# Learned estimates of DFT results for materials that may not exist (not simulated directly)

Formula  Functional  Result
NaRhO2 (0001) (R-3m) on PbTi3O7 (100) (P21/m)  ML-r²SCAN+rVV10 with HSE06 band edges  valence band offset (NaRhO2 relative to PbTi3O7) 1.1 eV
Cu2MgSiS4 (110) (Pmn21) on CaO (100) (Fm-3m)  ML-r²SCAN+rVV10 with HSE06 band edges  valence band offset (Cu2MgSiS4 relative to CaO) 1.0 eV